{"compound": "monoclinic TiO2", "space_group": "P21/c", "system": "point defect Ni_{Ti}", "method": "ML-r2SCAN with HSE06 band edges", "remark": "further charges may be stable", "(+1/0) CTL above the VBM [eV]": 0.59}
{"compound": "monoclinic AgMg2InS4", "space_group": "P21", "system": "(011) surface plane", "method": "ML-r2SCAN+rVV10", "ionization potential [eV]": 6.05}
{"compound": "triclinic CuCaIBr3", "space_group": "P1", "method": "ML-r2SCAN+U+rVV10", "electron effective mass [m_e]": 7.5}
{"compound": "rhombohedral MgGeO3", "space_group": "R-3", "system": "point defect Al_{Mg}", "method": "ML-HSE06", "remark": "further charges may be stable", "(+1/0) CTL above the VBM [eV]": 5.77}